Machine-learning estimates, not calculations

crystal, theory, remark, work of separation [J/m²]
chalcopyrite MgGeAs₂(001) grown on half-Heusler LiAlSi(100), ML-estimated r2SCAN+rVV10, -, 2.8
orthorhombic LaRh(111) grown on fcc Ag(110), ML-estimated r2SCAN+rVV10, -, 1.9
hexagonal HfB₂(0001) grown on rutile IrO₂(100), ML-estimated r2SCAN+rVV10, -, 5.9
tetragonal PdHg(101) grown on MoSi2-type TaNi₂(001), ML-estimated r2SCAN+rVV10, -, 3.2
Pm-3m MgAu(100) on Pa-3 MgTe2(100), ML-estimated r2SCAN+rVV10, this method failed a lab check: work of separation, 1.7
Pm-3m PrB6(111) on Pnma Ca2Ge(100), ML-estimated r2SCAN+rVV10, this method failed a lab check: work of separation, 1
C49 ZrSi₂(001) grown on D03 LaMg₃(100), ML-estimated r2SCAN+rVV10, -, 2
cubic DyH₂(111) grown on cubic Rb₂S(110), ML-estimated r2SCAN+rVV10, this method failed a lab check: work of separation, 0.5
Fd-3m Ca2Nb2O7(110) on F-43m CdS(110), ML-estimated r2SCAN+rVV10, -, 0.4
hexagonal MoC(10-11) grown on orthorhombic Pd₂B(101), ML-estimated r2SCAN+rVV10, -, 3.3
fcc Ag(110) grown on cubic Mo₃Si(110), ML-estimated r2SCAN+rVV10, -, 3.3
B2 HoMg(100) grown on orthorhombic YAlO₃(110), ML-estimated r2SCAN+rVV10, this method failed a lab check: work of separation, 2
Fm-3m ThN(100) on Fd-3m LuRh2(110), ML-estimated r2SCAN+rVV10, -, 3.5
cubic InP(100) grown on orthorhombic LaYO₃(100), ML-estimated r2SCAN+rVV10, -, 1
bcc Na(110) grown on cubic Mo₃Ge(100), ML-estimated r2SCAN+rVV10, -, 1.6
rock-salt TbAs(100) grown on cubic ScPt₃(110), ML-estimated r2SCAN+rVV10, -, 2.8
fcc Ni(100) grown on orthorhombic BaZnOS(010), ML-estimated r2SCAN+rVV10, this method failed a lab check: work of separation, 1.6
CsCl-type NdZn(100) grown on orthorhombic LaAsTe(001), ML-estimated r2SCAN+rVV10, this method failed a lab check: work of separation, 1.6
bcc V(110) grown on monoclinic TiO(20-1), ML-estimated r2SCAN+rVV10, -, 3.2
rhombohedral Ba₂BiSbO₆(11-20) grown on cubic CdSe(110), ML-estimated r2SCAN+rVV10, -, 0.6
tetragonal NbAs(001) grown on rock-salt NaH(100), ML-estimated r2SCAN+rVV10, this method failed a lab check: work of separation, 2.1
cubic TiRu(111) grown on D0a TaNi₃(001), ML-estimated r2SCAN+rVV10, -, 4.4
tetragonal Ti₅Si₄(101) grown on cubic ScPt(110), ML-estimated r2SCAN+rVV10, -, 3
Ta₂O₅(100)–Sr(001) interface, ML-estimated r2SCAN+rVV10, this method failed a lab check: a work of adhesion's change between two substrates, 1.3